ScAsS3 (Pnma), tellurium-for-arsenic substitution (TeAs) by ML-DFT-HSE06 (remark: further charges may be stable) => trap level Et − Ev (0/1−) 1.15 eV
B17O21N3 (P1), antisite nitrogen on the boron sublattice (NB) by ML-DFT-HSE06 (remark: further charges may be stable) => trap level Et − Ev (0/1−) 4.01 eV
Na3VB2Se2S5 (P-1), carbon-for-sulfur substitution (C_S) by ML-DD-RSH-CAM (remark: further charges may be stable) => trap level Et − Ev (0/1−) 1.67 eV
Sr2GaSiP (P21/m), Li on Sr's site by ML-DFT-HSE06 (remark: further charges may be stable) => trap level Et − Ev (0/1−) 0.00 eV
Sr2ScSbO6 (Fm-3m), nitrogen-for-oxygen substitution (NO) by ML-r2SCAN with HSE06 band edges (remark: further charges may be stable) => trap level Et − Ev (0/1−) 2.10 eV
BeO (P63mc), nitrogen-for-oxygen substitution (NO) by ML-DFT-HSE06 (remark: further charges may be stable) => trap level Et − Ev (0/1−) 2.61 eV
InCoAu6O12 (P63), carbon-for-oxygen substitution (CO) by ML-r2SCAN with HSE06 band edges (remark: further charges may be stable) => trap level Et − Ev (0/1−) 2.02 eV
CdInPSe (R3m), nitrogen-for-selenium substitution (NSe) by ML-DFT-HSE06 (remark: further charges may be stable) => trap level Et − Ev (0/1−) 0.03 eV
RbAlGeS3 (P21/m), missing rubidium atom (VRb) by ML-DFT-HSE06 (remark: further charges may be stable) => trap level Et − Ev (0/1−) 0.17 eV
K3NbSe4 (Pnma), tungsten-for-niobium substitution (WNb) by ML-r2SCAN+rVV10 with HSE06 band edges (remark: further charges may be stable) => trap level Et − Ev (0/1−) 2.49 eV
P2O3F4 (Pcca), O on F's site by ML-r2SCAN with HSE06 band edges (remark: further charges may be stable) => trap level Et − Ev (0/1−) 3.17 eV
K2ScInO4 (P-3m1), antisite potassium on the indium sublattice (KIn) by ML-DFT-HSE06 (remark: further charges may be stable) => trap level Et − Ev (0/1−) 0.86 eV